Estimates, from a fitted model

# ML-estimated zero-frequency dielectric constant; ML-estimated nanoindentation hardness [GPa]; ML-estimated bulk modulus K [GPa]
Cr$_{4}$Zn$_{3}$As$_{6}$O$_{24}$ = 9, 9, 103
NbTiDyO$_{6}$ = 27, 7.1, 155